ML estimates for materials that may not exist (not simulated directly):

Calculations on YCuSe2 [P2/m] with ML-HSE06 yield a predicted VBM–CBM gap of 1.69 eV.
With ML-HSE06, we obtain for CrTa2O6 [#2] a predicted VBM–CBM gap of 2.27 eV.
With ML-HSE06, we obtain for CeAlTe2 [#11] a predicted VBM–CBM gap of 0.84 eV.
Calculations on MgAlSn [#139] with ML-HSE06 yield a predicted VBM–CBM gap of 0.00 eV.
With ML-HSE06, we obtain for Ba16GeO17 [P1] a predicted VBM–CBM gap of 2.67 eV.
Calculations on NaNiTe [#129] with ML-GW (G₀W₀@r²SCAN) yield a predicted VBM–CBM gap of 0.51 eV.
Calculations on PdSn7Mo8Se32 [#5] with ML-HSE06 yield a predicted VBM–CBM gap of 0.66 eV.
With ML-HSE06, we obtain for Sc2ZrS5 [#62] a predicted VBM–CBM gap of 1.86 eV.
Calculations on CdLa2Co2PtO8 [P4/mmm] with ML-HSE06 yield a predicted VBM–CBM gap of 1.02 eV.
Calculations on PdInF5 [#20] with ML-HSE06 yield a predicted VBM–CBM gap of 3.57 eV.
With ML-DD-RSH-CAM with spin-orbit coupling, we obtain for CsZnBr3 [#221] a predicted VBM–CBM gap of 3.07 eV.
Calculations on InTi2S4 [#227] with ML-HSE06 yield a predicted VBM–CBM gap of 0.79 eV.
Calculations on Sr3GdRhO6 [R-3c] with ML-HSE06 yield a predicted VBM–CBM gap of 3.99 eV.
Calculations on CePtBi [#186] with ML-HSE06 yield a predicted VBM–CBM gap of 0.00 eV.
With ML-HSE06, we obtain for RaNa8TiNb2O12 [#45] a predicted VBM–CBM gap of 4.97 eV.
With ML-HSE06, we obtain for InTaSe3 [Pnma] a predicted VBM–CBM gap of 0.22 eV.